# Approximate values from a learned model for real and hypothetical materials (not simulated directly)

At the ML-hybrid DFT (HSE06) level, K$_{2}$Rb$_{2}$CuTe$_{4}$Ir$_{2}$Se$_{2}$ (P1, triclinic) shows an estimated min. direct gap of 1.04 eV.
At the ML-DFT (r2SCAN) level, CoGe2Pt (P4/mmm) shows a min. plasma freq. of 4.12 eV.
At the ML-r²SCAN+U level, V$_{2}$BaAgO$_{7}$ (C222, orthorhombic) shows a Weiss constant θ of -13 K.
According to ML-DFT (r2SCAN), Ag$_{3}$Al$_{2}$PCF$_{15}$ (P1, triclinic) has an electron density-of-states effective mass of 4.5 m₀.
According to ML-r²SCAN+U, Mo$_{2}$VAlO$_{8}$ (P2/c, monoclinic) (T = 300 K) has a median v$_{g}$ (heat carriers) of 4.07 km/s.
At the ML-r²SCAN+rVV10 level, Rb$_{6}$OF$_{4}$ (R$\bar{3}$c, rhombohedral) shows a crystal density of 3.98 g/cm³.
At the ML-DFT (r2SCAN) level, Ga$_{4}$CuBi$_{5}$ (P4/mmm, tetragonal) shows a ρ$_{0λ}$ product of 11.9 ×10⁻¹⁶ Ω m².
At the ML-DFT (r2SCAN) level, CrIn2 (P6422) shows an interband part of Im ε(ω) at a photon energy of 1 eV of 45.8.
At the ML-DFT (r2SCAN) level, Pt$_{3}$Ni$_{2}$ (P2$_{1}$/m, monoclinic) shows an energetic preference for ferromagnetism over the lowest-lying alternative ordering of 13 meV per magnetic atom.
At the ML-r²SCAN+rVV10 level, ZrF$_{4}$ (zirconium tetrafluoride) (P2$_{1}$/c, monoclinic) shows an energy separation between the two lowest conduction bands of 0.09 eV.
At the ML-r²SCAN + SOC level, NaSbBr$_{2}$F$_{4}$ (P$\bar{1}$, triclinic) shows a k-linear conduction-band spin-splitting coefficient of 0.0000 eV Å.
According to ML-DFT (r2SCAN), La$_{3}$Rh$_{5}$K (P4/nmm, tetragonal) has a volume per atom of 24.0 A^3/atom.